Rough figures, taken from calculations and perturbed at random

Formula, Symmetry, Case, Theory, Remark, Result
sapphire (alumina), -, lanthanum–lanthanum defect pair (La(Al)–La(Al)), approximate DFT-HSE06, -, transition level ε(+/0) measured from the VBM 0.6 eV
α-quartz silica, #154, sulfur–zirconium defect pair (S(O)–Zr(Si)), approximate DFT-HSE06, some electrons of S_O–Zr_Si(-2) may be the host's own, transition level ε(-/2-) measured from the VBM 7.05 eV
β-silicon nitride, -, germanium–vacancy defect pair (Ge(Si)–Vac(Si)), approximate DFT-HSE06, Ge_Si–v_Si can rearrange into a lower defect, transition level ε(0/-) measured from the VBM 0.64 eV
o-hafnium oxide, #29, tantalum–yttrium defect pair (Ta(Hf)–Y(Hf)), approximate DFT-HSE06, -, transition level ε(0/-) measured from the VBM 4.16 eV